# Values estimated by a neural network for known or invented materials (not simulated directly)

At the ML-r2SCAN+rVV10 level, amorphous Se57Nb33Sb10 (remark: a learned potential made the glass) shows a density ρ of 5.49 g/cc.

According to ML-DFT (r2SCAN), amorphous Zr61Ti39 (remark: a learned potential made the glass) has a density ρ of 5.87 g/cc.

According to ML-r2SCAN+rVV10, amorphous Hf0.54Al0.34Zr0.12OxNy (N/(N+O) = 0.06) (remark: a learned potential made the glass) has a density ρ of 7.34 g/cc.

According to ML-r2SCAN+rVV10, amorphous Te47Se45Sr8 (remark: a learned potential made the glass) has a density ρ of 5.18 g/cc.

According to ML-r2SCAN+rVV10, amorphous Se71Ba29 oxide (remark: a learned potential made the glass) has a density ρ of 4.51 g/cc.

According to ML-r2SCAN+rVV10, amorphous Si0.63Sr0.2La0.17OxNy (N/(N+O) = 0.34) (remark: a learned potential made the glass) has a density ρ of 3.90 g/cc.

According to ML-r2SCAN+rVV10, amorphous As46Ge43Si11 (remark: a learned potential made the glass) has a density ρ of 4.85 g/cc.

According to ML-DFT (r2SCAN), amorphous Zr78B12Hf5Co5 (remark: a learned potential made the glass) has a density ρ of 6.85 g/cc.

At the ML-DFT (r2SCAN) level, amorphous Co47Ni23B12Al18 (remark: a learned potential made the glass) shows a density ρ of 7.40 g/cc.

At the ML-r2SCAN+rVV10 level, amorphous SnO2-Al2O3-HfO2-Sc2O3 (30.7 mol% HfO2, 17.8 mol% Al2O3 and 4.9 mol% Sc2O3, balance SnO2) (remark: a learned potential made the glass) shows a density ρ of 6.42 g/cc.

At the ML-DFT (r2SCAN) level, amorphous Zr49Co27Ni24 (remark: a learned potential made the glass) shows a density ρ of 7.59 g/cc.

At the ML-r2SCAN+rVV10 level, amorphous In70W20Sn10 oxide (remark: a learned potential made the glass) shows a density ρ of 6.93 g/cc.

According to ML-DFT (r2SCAN), amorphous Fe69P16Si15 (remark: a learned potential made the glass) has a density ρ of 6.76 g/cc.

According to ML-r2SCAN+rVV10, amorphous TeO2-SiO2-Al2O3 (45.7 mol% SiO2 and 6.4 mol% Al2O3, balance TeO2) (remark: a learned potential made the glass) has a density ρ of 3.96 g/cc.

According to ML-r2SCAN+rVV10, amorphous La0.56Si0.44OxNy (N/(N+O) = 0.15) (remark: a learned potential made the glass) has a density ρ of 5.03 g/cc.

At the ML-r2SCAN+rVV10 level, amorphous P0.25Se0.75 (remark: a learned potential made the glass) shows a density ρ of 3.84 g/cc.